In place of calculations or measurements, all entries below give a machine-learned model's estimate of what the named method would yield. Some random noise has been added.

For the binding energy (positive if they attract) (between neutral defects) for C on Ge's site next to interstitial Hf in zinc-blende SiGe (F-43m, an ordered alloy), the estimated HSE06 hybrid DFT value is about 0.34 eV.
With exchange and correlation described by estimated HSE06 hybrid DFT, the binding energy (positive if they attract) (between neutral defects) for the titanium-tungsten pair (Ti_Ge–W_i) in Ge is 1.6 eV.
With estimated HSE06 hybrid DFT, the pairing energy for neutral pair from neutral constituents (> 0 is attractive) for As on Si's site next to interstitial W in diamond cubic Si (Fd-3m) is 0.23 eV.
The estimated HSE06 hybrid DFT result for the pair binding energy (neutral pair from neutral constituents, positive = bound) of the H-Na pair (H_Ge–Na_Ge) in Ge is 2.2 eV.
For a single Mg4V defect in diamond cubic Si (remark: all defects neutral), we find the estimated HSE06 hybrid DFT overall binding energy to be 5.7 eV.
The predicted stepwise interstitial binding energy for the Ag_i defect attached to a dopant-vacancy complex of composition TeV in diamond-cubic germanium (remark: all defects neutral), using estimated HSE06 hybrid DFT, is 3.2 eV.
The estimated HSE06 hybrid DFT number for the complex binding energy for neutral pair from neutral constituents (isolated defects minus complex) of In on Si's site next to Se on Si's site in diamond cubic Si (Fd-3m) is 1.95 eV.
When Cr on Ge's site next to Te on Ge's site in diamond-cubic Ge (Fd-3m) is treated with estimated HSE06 hybrid DFT, the binding energy (energy released on pairing) for neutral pair from neutral constituents is 1.57 eV.
Density functional theory with estimated HSE06 hybrid DFT puts the total association energy (energy released when the vacancy and all dopants come together, all species neutral) for the Si2AsV complex in diamond-cubic Ge (Fd-3m) at 1.47 eV.
The estimated HSE06 hybrid DFT result for the Eb (energy cost of separating the pair) for neutral defects of W on Si's site next to interstitial Ni in zinc-blende SiGe (F-43m, an ordered alloy) is 1.5 eV.
